Estimates only: a machine-learned model predicted what each named method would give, and no value below is a calculation or measurement. Some random noise has been added.

Q: What is the surrogate r2SCAN relaxed separation work (lower of the values for leaving the impurity on the film or on the substrate) for Co(0001) deposited over a sheet density of 8.6e14 C atoms per cm² on α-cristobalite-type SiO2(101) (remark: not checked against measurements)? A: about 0.2 J/m2.
Estimated relaxed film-substrate work of separation for the Rh(001)/LaAlO3(10-10) (rhombohedral perovskite structure) boundary decorated with Cl at a coverage of 0.60 ML (remark: this method failed a lab check: a work of adhesion's change between two substrates) (surrogate r2SCAN+rVV10): 0.5 J/m².
Surrogate r2SCAN+rVV10 | a film of Cu(111) on MnP-type NiGe(210) with 2.0 atoms of C per square nanometre at the interface (remark: this method has passed no lab check, and failed one on pairs that react) | relaxed interfacial work of separation | about 2.57 J/m2
We report the surrogate r2SCAN+rVV10 relaxed work of separation (cost per unit area of detaching the film, with the impurity on the more favourable face) for an overlayer of Bi(0001) on Mo-ended cubic perovskite-type SrMoO3(001) with 6.4e14 atoms/cm² of S at the buried interface (remark: this method has passed no lab check, and failed one on pairs that react) as 0.40 J/m2.
The surrogate r2SCAN+rVV10 number for the relaxed separation energy per unit area of an overlayer of Au(111) on Ti-ended aluminium diboride-type TiB2(0001) with 7.2e14 atoms/cm² of Cl at the buried interface (remark: this method has passed no lab check, and failed one on pairs that react) is 0.69 J/m².
Based on surrogate r2SCAN+rVV10, the work of separation after relaxation for the Mo(110)/LaScO3(010) (orthorhombic perovskite structure) interface after the addition of an amount of N equivalent to 0.67 ML (remark: this method failed a lab check: a work of adhesion's change between two substrates) is estimated at 1.07 J/m².
For the interface between Au(111) and RhSi(001) (FeSi structure) containing 1.2e15 O atoms per square centimetre (remark: not checked against measurements), the surrogate r2SCAN impurity-modified work of separation is 0.33 J/m2.
Estimated relaxed work of separation (cost per unit area of detaching the film, with the impurity on the more favourable face) for the Sn(100)/TaN(10-11) (ε-TaN structure) interface after the addition of 1.25 ML of Mn (remark: this method has passed no lab check, and failed one on pairs that react) (surrogate r2SCAN+rVV10): 3.6 J/m2.
For Ag(001)/rock salt-type TiN(001) with Cl at 0.40 monolayer coverage between film and substrate (remark: this method has passed no lab check, and failed one on pairs that react), the impurity-modified work of separation expected from surrogate r2SCAN+rVV10 is 0.9 J/m².
In the case of the interface between Ru(0001) and zircon-type YVO4(100) containing 0.86 ML of F (remark: not checked against measurements), the relaxed work of separation from surrogate r2SCAN is 0.1 J/m².
In surrogate r2SCAN, the relaxed work of separation associated with the Cr(110)/N-ended Ti3AlN(001) (antiperovskite structure) interface after the addition of 0.81 ML of Mg (remark: not checked against measurements) is 2.12 J/m2.
The surrogate r2SCAN prediction for the impurity-modified work of separation of sinoite-type Si2N2O(010) coated with Ag(111), with a sheet density of 1.2e15 S atoms per cm² at the boundary (remark: not checked against measurements) is about 0.51 J/m2.
[surrogate r2SCAN+rVV10] The relaxed work of separation (impurity left on the energetically preferred surface) for the V(110)/HfC(110) (rock salt structure) interface after the addition of 5.5e14 S atoms per square centimetre (remark: this method has passed no lab check, and failed one on pairs that react) is 3.9 J/m².
At the surrogate r2SCAN+rVV10 level, the relaxed work of separation (cost per unit area of detaching the film, with the impurity on the more favourable face) for Cu(111) on TiSi-ended Mn5Si3-type Ti5Si3(0001) with S at a coverage of 0.11 ML between them (remark: this method has passed no lab check, and failed one on pairs that react) is about 1.94 J/m2.
Surrogate r2SCAN+rVV10 | Cu(001) on litharge-type SnO(001) with a sheet density of 7.0e14 O atoms per cm² trapped beneath the film (remark: this method failed a lab check: a work of adhesion's change between two substrates) | separation energy per unit area (after relaxation, impurity kept on the side that minimizes the energy) | 1.48 J/m2
For a system consisting of Bi(0001) in contact with anti-CdI2-type Ta2C(01-12) across an interface containing 13.3 atoms of S per square nanometre (remark: not checked against measurements), the surrogate r2SCAN work of adhesion (energy per area to part the interface into relaxed surfaces, leaving the impurity where the energy is lower) is 0.0 J/m².
The table lists the surrogate r2SCAN+rVV10 work of separation for Cu3Au(111) in contact with rock salt-type SrO(001) across an interface containing 12.1 Mn atoms per square nanometre (remark: this method failed a lab check: a work of adhesion's change between two substrates) as about 2.1 J/m².
Next is the NiAl(110)/YOF(0001) (rhombohedral oxyfluoride structure) boundary decorated with 6.0 S atoms per square nanometre (remark: not checked against measurements), where surrogate r2SCAN puts the relaxed separation energy per unit area at about 0.0 J/m².
